Estimated by a model fitted to DFT

At the surrogate DFT-r2SCAN level, interstitial molybdenum diffusion in corundum Al$_2$O$_3$ (4+ charge state) shows a migration barrier of 3.92 eV.